# Learned estimates of DFT results for real and hypothetical materials (not calculations)

InAs0.75Sb0.25/In0.5Ga0.5As0.3125Sb0.6875 on InAs(001) was studied in ML-HSE06 with spin–orbit coupling (remark: this method failed a lab check), where its VBM of the first layer relative to the second layer equals -0.24 eV.
Within ML-HSE06 with spin–orbit coupling, the In₀.₁₈₇₅Al₀.₁₂₅Ga₀.₆₈₇₅As₀.₅P₀.₅–InP₁₋ₓSbₓ (x = 0.0625) heterointerface, pseudomorphic on In₀.₁₂₅Ga₀.₈₇₅P(001) (remark: this method failed a lab check) is found to have a VBM of the first layer relative to the second layer of -0.27 eV.
Within ML-HSE06 with spin–orbit coupling, the Ge–AlₓGa₁₋ₓAs (x = 0.5625) heterointerface, pseudomorphic on ZnSe(001) (remark: this method failed a lab check) is found to have a VBM of the first layer relative to the second layer of 0.96 eV.
the GaSb–AlAs₁₋ₓSbₓ (x = 0.5625) heterointerface, pseudomorphic on GaAs(001) was studied in ML-HSE06 with spin–orbit coupling (remark: this method failed a lab check), where its VBM of the first layer relative to the second layer equals 0.90 eV.